orthorhombic Nb<sub>5</sub>Rh<sub>6</sub>Ga (Immm, #71) by ML-r²SCAN => formation energy from the elements -0.5 eV per atom
Li3Nb7O19 (P63/m) by ML-r²SCANh => high-frequency dielectric constant ε<sub>∞</sub> 5.1
BiZrTaO6 (P-31c) by ML-r²SCAN => effective hole mass 0.5 m_0
Ca2As2O7 (Imma) by ML-r²SCAN => shear elastic modulus 111 GPa
monoclinic CuGa<sub>5</sub>S<sub>8</sub> (C2, #5) by ML-r²SCAN => B<sub>0</sub> 53 GPa
monoclinic HgBeOSe (Cc, #9), T/K = 300 by ML-r²SCAN+rVV10 => k<sub>L</sub> (no isotope scattering) 1.6 W/mK
cubic BiIn<sub>3</sub>O<sub>6</sub> (Ia-3, #206), interstitial O by ML-r²SCAN with HSE06 band edges (remark: further charges may be stable) => (+/0) level relative to the valence band maximum 0.4 eV
cubic ordered GaSb<sub>0.75</sub>P<sub>0.25</sub> (P-43m, #215) by ML-r²SCAN+rVV10 => α<sub>V</sub>/3 at 300 K 6 ppm/K
Ge<sub>0.875</sub>Sn<sub>0.125</sub>/Al<sub>0.6875</sub>Ga<sub>0.3125</sub>As<sub>0.5625</sub>P<sub>0.4375</sub> heterojunction grown on In<sub>0.625</sub>Al<sub>0.375</sub>P(001) by ML-HSE06+SOC (remark: this method failed a lab check) => valence-band offset (first layer minus the second layer) 1.2 eV
amorphous hafnium aluminum silicon lanthanum oxide (Al/(Hf+Al+Si+La) = 0.36, Si/(Hf+Al+Si+La) = 0.15, La/(Hf+Al+Si+La) = 0.12) by ML-r²SCAN+rVV10 (remark: a learned potential made the glass) => E-modulus 121 GPa
orthorhombic Tl<sub>3</sub>Hg<sub>2</sub>H<sub>2</sub>F<sub>5</sub> (Immm, #71) by ML-r²SCAN+rVV10 => CBM effective mass 0.5 m_0
tetragonal Pb<sub>2</sub>ThS<sub>4</sub> (I-42d, #122) by ML-r²SCAN+rVV10 (remark: without LO-TO splitting) => maximum zone-center phonon frequency (no LO-TO splitting) 290 cm^-1
cubic ordered InAs<sub>0.75</sub>P<sub>0.25</sub> (P-43m, #215), P-on-In antisite by ML-HSE06 (remark: further charges may be stable) => (+/0) level relative to the valence band maximum 0.7 eV
tetragonal WCr<sub>2</sub>Ge (P4<sub>2</sub>/mmc, #131) by ML-r²SCAN => predicted electronic band gap 0.0 eV
amorphous niobium germanium aluminum oxide (Ge/(Nb+Ge+Al) = 0.19, Al/(Nb+Ge+Al) = 0.04) by ML-r²SCAN with HSE06's shift (remark: a learned potential made the glass; this method failed a lab check) => predicted E<sub>g</sub> (Tauc) 4.3 eV
In7Ga8SbP16 (I-42m) by ML-r²SCAN => shear elastic modulus 38 GPa